Machine-learning estimates, not calculations

According to surrogate r²SCAN+rVV10, Im-3m Cr(100) on Fm-3m KCl(100) (remark: this method failed a lab check: work of separation) has a work of interfacial separation of 0.33 J m⁻².

According to surrogate r²SCAN+rVV10, Ni (111) [Fm-3m]/WS2 (0001) [P63/mmc] (remark: this method failed a lab check: work of separation) has a work of interfacial separation of 1.33 J m⁻².